ML estimates for possibly hypothetical materials

Calculations on a crystalline V3BeN4 gate on a-ZrO2, with 7 O/nm² at the interface with ML-r2SCAN (remark: a learned potential made the glass; this method failed a lab check) yield an effective work function of 5.03 eV.

With ML-r2SCAN, we obtain for an AlTi gate on a-HfO2, with 2 O/nm² at the interface (remark: a learned potential made the glass; this method failed a lab check) an effective work function of 3.71 eV.